A machine-learned model estimated all of the following values to approximate the stated functional; they are not calculations or measurements. Some random noise has been added.

The short answer is that the estimated r2SCAN meta-GGA film-substrate work of separation (including relaxation, with the impurity remaining on the surface where it is more stable) for Ag(111) on HfSi(111) with carbon at 1/2 monolayer coverage where the two meet (remark: not checked against measurements) is 1.4 J m⁻².
For YH2 on Si(001) with substitutional tellurium on the Si site at the interface (remark: an idealized interface), the estimated r2SCAN meta-GGA segregation energy per dopant atom is about -2.7 eV.
Estimated HSE06 hybrid DFT | a complex of iron at a substitutional site and vanadium at an interstitial site in Si (silicon) | binding energy E_b (neutral pair from neutral constituents, energy released on pairing) | 2.72 eV
The entry for O on Ge's site next to interstitial vanadium in zinc-blende SiGe (F-43m, an ordered alloy) records the estimated HSE06 hybrid DFT binding energy (neutral pair from neutral constituents, positive if bound) as 2.4 eV.
In this work, the work of separation (relaxed separated slabs minus the joined interface, per unit area, with the impurity on its preferred side) for the interface between La(111) and Hf-ended SrHfO3(010) containing 1.1e15 hydrogen atoms per square centimetre (remark: not checked against measurements) at the estimated r2SCAN meta-GGA level is 0.90 J m⁻².
Result for the Co(0001)/tetragonal zirconia-structured ZrO2(101) boundary decorated with sulfur at an areal density of 4.4 nm^-2 (remark: this method failed a lab check: a work of adhesion's change between two substrates), estimated r2SCAN+rVV10 level, interfacial work of separation (both surfaces relaxed, impurity retained by the one that binds it more strongly): 0.5 J m⁻².
Estimated r2SCAN meta-GGA | KCl(001) covered first with 9.3 atoms/nm² of hydrogen and then with Ir(111) (remark: not checked against measurements) | relaxed adhesion energy (work per area to split the interface, minimized over which surface keeps the impurity) | about 0.4 J m⁻²
According to estimated HSE06 hybrid DFT, the binding energy (positive if they attract) (between neutral defects) for the sulfur–lithium complex (S_Ge–Li_i) in zinc-blende SiGe (an ordered alloy) equals 0.3 eV.
For the work of separation of TiN(001) bonded to TiO2-ended SrTiO3(001) with oxygen at 6.6 atoms per nm² in between (remark: not checked against measurements), estimated r2SCAN meta-GGA yields about 0.4 J m⁻².
Going by estimated HSE06 hybrid DFT, the binding energy Eb (neutral pair from neutral constituents, isolated defects minus complex) for a pair made of the sodium interstitial and the zinc interstitial (Na_i–Zn_i) in 2H-WSe2 should be about 0.9 eV.
